Approximate values from a learned model (not first-principles results)

According to ML-r2SCAN+rVV10, Pt2AsSe (P-6m2) has a transverse sound velocity of 1.39 km/s.
At the ML-r2SCAN+rVV10 level, InAlS2 (C2/c) shows a transverse sound velocity of 1.99 km/s.
According to ML-r²SCAN, MgZr2Zn6 (P6/mmm) has a transverse sound velocity of 3.08 km/s.
At the ML-r2SCAN+rVV10 level, Pr8MnBi2P6 (P-6m2) shows a transverse sound velocity of 2.51 km/s.
At the ML-r²SCAN level, HfRhIn2 (P4/mmm) shows a transverse sound velocity of 2.22 km/s.
According to ML-r2SCAN+rVV10, InGaTe5 (I-4) has a transverse sound velocity of 1.61 km/s.
According to ML-r²SCAN, SPtAu (Cm) has a transverse sound velocity of 1.45 km/s.
According to ML-r2SCAN+rVV10, LiMgInS3 (Imm2) has a transverse sound velocity of 3.24 km/s.
At the ML-r²SCAN level, Sc2Zn (I4/mmm) shows a transverse sound velocity of 3.32 km/s.
At the ML-r²SCAN level, La2Lu3As10Rh15 (Pnma) shows a transverse sound velocity of 2.46 km/s.
According to ML-r²SCAN, Rh5CrAu6 (Immm) has a transverse sound velocity of 1.86 km/s.
At the ML-r²SCAN level, Cs6CdGeSb4 (P21/m) shows a transverse sound velocity of 1.21 km/s.